According to ML-r2SCAN+rVV10, amorphous Zn56In24W20 oxide (remark: a learned potential made the glass) has an elastic modulus (E) of 80 GPa.
At the ML-r2SCAN+rVV10 level, amorphous Fe80Co20 oxide (remark: a learned potential made the glass) shows an elastic modulus (E) of 105 GPa.
According to ML-r2SCAN+rVV10, amorphous Ga-doped P2O5 (21 cation % Ga) (remark: a learned potential made the glass) has an elastic modulus (E) of 54 GPa.
According to ML-r2SCAN+rVV10, amorphous Sn-Si-Al-O (cation ratio Sn:Si:Al = 65:21:14) (remark: a learned potential made the glass) has an elastic modulus (E) of 112 GPa.
At the ML-r2SCAN+rVV10 level, amorphous Y69Al31 oxide (remark: a learned potential made the glass) shows an elastic modulus (E) of 116 GPa.
At the ML-r2SCAN+rVV10 level, amorphous indium-nitrogen-hydrogen (47 at.% In, 25 at.% N and 28 at.% H, density 1.855 g/cm³) (remark: a learned potential made the glass) shows an elastic modulus (E) of 61 GPa.
At the ML-r2SCAN+rVV10 level, amorphous As15Si17Se68 (remark: a learned potential made the glass) shows an elastic modulus (E) of 12.4 GPa.
According to ML-r2SCAN+rVV10, amorphous silver-tellurium (73 at.% Ag and 27 at.% Te) (remark: a learned potential made the glass) has an elastic modulus (E) of 42.2 GPa.
At the ML-r2SCAN+rVV10 level, amorphous (Ti0.8Si0.14Hf0.06)O2 (remark: a learned potential made the glass) shows an elastic modulus (E) of 114 GPa.
At the ML-r2SCAN+rVV10 level, amorphous gallium-strontium-antimony-selenium (23 at.% Ga, 4 at.% Sr, 7 at.% Sb and 66 at.% Se) (remark: a learned potential made the glass) shows an elastic modulus (E) of 25.2 GPa.
At the ML-r2SCAN+rVV10 level, amorphous In-Al-Si-Zn-O (cation ratio In:Al:Si:Zn = 69:16:11:4) (remark: a learned potential made the glass) shows an elastic modulus (E) of 106 GPa.
At the ML-r2SCAN+rVV10 level, amorphous Zr-Sc-Sr-O (cation ratio Zr:Sc:Sr = 59:33:8) (remark: a learned potential made the glass) shows an elastic modulus (E) of 130 GPa.